Surrogate-model predictions

surrogate HSE06 predicts that Be occupying one Hf site and interstitial N side by side in monoclinic HfO2 has an energy released by the reaction Be_Hf(-2) + N_i(-1) → Be_Hf–N_i(-3) of 0.3 eV.

ML-predicted r2SCAN predicts that Ti_int in charge state 0 in WSe2 (P63/mmc) (bulk 2H) has an energy barrier for diffusion (excluding formation) of 1.56 eV.

ML-HSE06 predicts that interstitial C next to interstitial Co in molybdenite (MoS2) (P63/mmc) has a reaction energy gain for C_i(0) + Co_i(+1) → C_i–Co_i(+1) of 0.68 eV.

surrogate HSE06 predicts that As on Zn's site next to F on O's site in wurtzite ZnO (remark: shallow levels aren't counted) has a CBM-referenced depth of ε(+4/+2) of 1.87 eV.

ML-HSE06 predicts that In on Ga's site next to Sn on Ga's site in α-GaN has a pair binding energy at total charge +1 of -0.02 eV.

ML-predicted HSE06 gives I substituting for O with interstitial H as its nearest neighbour in monoclinic ZrO2 a binding energy (positive if they attract) (Fermi level at the conduction band's bottom) of 0.33 eV.

ML-estimated HSE06 predicts that vacancy-assisted As on C sites (with V_C) with charge +1 in SiC (3C) has an activation energy for migration of 5.76 eV.

ML-HSE06 predicts that the 1NN complex of the Ag_Si substitutional defect with the Cr interstitial in diamond cubic Si has a binding energy for Ag_Si(-2) + Cr_i(+1) → Ag_Si–Cr_i(-1) of 1.64 eV.

ML-estimated HSE06 gives a vacant O site paired with Mn at an interstitial site at nearest-neighbour distance in bixbyite Y2O3 (remark: shallow levels aren't counted) a transition level for -1/-2 relative to the VBM of 5.57 eV.

ML-estimated HSE06 predicts that a nickel atom at an interstitial site beside substitutional silicon on the nitrogen sublattice in wurtzite AlN (P63mc) has a defect-pair binding energy for Si_N(+1) + Ni_i(+1) → Si_N–Ni_i(+2) of 0.81 eV.

surrogate r2SCAN predicts that vacancy-assisted N on F sites (with V_F), q = -1 in CaF2 (Fm-3m) (fluorite-type) has a migration barrier of 1.41 eV.

ML-predicted HSE06 gives a single Li interstitial in the first coordination shell of Ba on the Be sublattice in wurtzite BeO a binding energy (positive if they attract) (between neutral defects) of 1.07 eV.

surrogate HSE06 predicts that interstitial F directly beside the Co_i defect in hexagonal BN has a complex binding energy, Co_i(0) + F_i(-1) → Co_i–F_i(-1) of 0.76 eV.

ML-HSE06 gives the Ti_Ga-H_i complex in beta-Ga2O3 (C2/m) a binding energy (positive if they attract) (Ti_Ga(+1) + H_i(+1) → Ti_Ga–H_i(+2)) of -0.39 eV.

estimated HSE06 gives B substituting for Ga adjacent to B substituting for Ga in zinc-blende GaP a binding energy (positive if they attract) (between neutral defects) of -0.16 eV.

surrogate HSE06 predicts that Ta on Ga's site next to a vacancy of Ga in zinc-blende GaSb has a neutral binding energy of 0.26 eV.

ML-HSE06 predicts that the 1NN complex of As occupying one Si site with an interstitial Cr atom in SiGe, ordered as zinc blende (the real alloy is random) (remark: shallow levels aren't counted) has a (+2/+1) level measured from the valence band maximum of 0.4 eV.

ML-HSE06 predicts that a Sn atom occupying an Al site paired with a K atom at an interstitial site in alpha-Al2O3 (R-3c) (remark: shallow levels aren't counted) has a location of ε(+2/0) above the valence band edge of 5.24 eV.

estimated HSE06 predicts that a nearest-neighbor pair of K in place of one C atom and Fe at a C site in C (Fd-3m) (remark: shallow levels aren't counted) has a ε(0/-1) referenced to the valence band edge of 2.13 eV.

estimated HSE06 gives a Cu interstitial beside Na in place of one Si atom in α-quartz SiO2 (P3221) a pair binding energy (Na_Si(+1) + Cu_i(+2) → Na_Si–Cu_i(+3)) of 0.58 eV.

ML-estimated r2SCAN predicts that interstitial Fe diffusion in HfSiO4 (I41/amd) (zircon-type, charge +1) has a migration barrier of 0.52 eV.

surrogate HSE06 gives a nearest-neighbor pair of a F atom at an interstitial site and O on the Si site in Si2N2O (Cmc21) a binding energy of the -5 complex of -0.91 eV.

ML-estimated HSE06 predicts that the 1NN complex of an interstitial Na atom with La on the In sublattice in bixbyite In2O3 has a complex binding energy for total charge +1 of 0.08 eV.